Surrogate-model predictions

Al2O3 (C2/m), Cd migration by the interstitial mechanism, θ-phase, charge +2 | ML-DFT (r2SCAN) | migration barrier 0.8 eV
4H-SiC (P63mc, No. 186), migration of the Bi_Si–Va_Si pair, q=0 | estimated DFT (r2SCAN) | migration barrier 5.09 eV
zinc-blende ZnS (F-43m, No. 216), migration of the Sc_Zn–Va_Zn pair, q=-1 | surrogate hybrid DFT (HSE06) | migration barrier 1.43 eV
WSe2 (P63/mmc), As migration by the interstitial mechanism, bulk 2H, charge -1 | ML-DFT (r2SCAN) | migration barrier 1 eV
Si (Fd-3m), Pt migration by the vacancy mechanism, diamond-cubic, on Si's site, paired with a vacancy of Si, charge 0 | estimated DFT (r2SCAN) | migration barrier 1.35 eV
cuprite Cu2O (Pn-3m, No. 224), Pt_i migration, q=0 | ML-predicted DFT (r2SCAN) | migration barrier 0.77 eV
ZnTe, migration of the La_Zn–Va_Zn pair, q=-1 | estimated hybrid DFT (HSE06) | migration barrier 1.68 eV
anatase TiO2 (I41/amd, No. 141), Ta_i migration, q=+5 | estimated DFT (r2SCAN) | migration barrier 2.31 eV
β-Si3N4 (P63/m, No. 176), Te_i migration, q=0 | ML-predicted DFT (r2SCAN) | migration barrier 0.23 eV
YOF (R-3m), Sn migration by the interstitial mechanism, rhombohedral, charge 0 | ML-DFT (r2SCAN) | migration barrier 1.61 eV
ZrN (Fm-3m), Se migration by the vacancy mechanism, rock-salt, on N's site, paired with a vacancy of N | ML-estimated DFT (r2SCAN) | migration barrier 3.88 eV
β-Ga2O3 (C2/m, No. 12), Sn_i migration, q=0 | surrogate DFT (r2SCAN) | migration barrier 0.64 eV